Rough figures, taken from calculations and perturbed at random.

Q: What is the approximate hybrid DFT (HSE06) segregation energy (from the interior of Ge) for Pb in place of Ge or Si at the interface of Si0.5Ge0.5 on Ge(001) (1.55×10¹⁴ per cm²) (remark: the alloy is an ordered stand-in)? A: -0.05 eV.
Using approximate DFT (r2SCAN), we find that the segregation energy (from the interior of GaAs) for Cd in place of Al or Ga at the interface of Al0.5Ga0.5As on GaAs(001) (0.78×10¹⁴ per cm²) is about 0.1 eV.
The predicted segregation energy (from the interior of Si0.75Ge0.25) for Li (interstitial) at the boundary between the Si0.75Ge0.25 layer and the underlying Si(001) (sheet concentration of 1.69×10¹⁴ atoms/cm²) (remark: the alloy is an ordered stand-in), using approximate hybrid DFT (HSE06), is 0.0 eV.
The segregation energy (from the interior of InP) for Be in place of Ga or In at the interface of In0.5Ga0.5As on InP(001) (1.43×10¹⁴ per cm²), according to approximate hybrid DFT (HSE06), is -0.32 eV.
The approximate hybrid DFT (HSE06) number for the segregation energy (from the interior of Si) of Li (interstitial) at the boundary between the Si0.75Ge0.25 layer and the underlying Si(001) (sheet concentration of 1.69×10¹⁴ atoms/cm²) (remark: the alloy is an ordered stand-in) is -0.11 eV.
For the segregation energy (from the interior of Si0.75Ge0.25) of carbon occupying Ge or Si lattice sites at the interface of Si0.75Ge0.25 on (110)-oriented silicon (sheet concentration of 0.6×10¹⁴ atoms/cm²) (remark: the alloy is an ordered stand-in), approximate DFT (r2SCAN) yields about -0.12 eV.
Q: What is the approximate DFT (r2SCAN) segregation energy (from the interior of GaAs) for the B-on-Al or B-on-Ga substitutional defect at the interface of Al0.25Ga0.75As on (001) GaAs (sheet concentration of 0.78×10¹⁴ atoms/cm²)? A: about -0.09 eV.
The segregation energy (from the interior of Si) that approximate DFT (r2SCAN) assigns to H (interstitial) at the boundary between the Si0.75Ge0.25 layer and the underlying Si(001) (sheet concentration of 0.84×10¹⁴ atoms/cm²) (remark: the alloy is an ordered stand-in) is 0.03 eV.
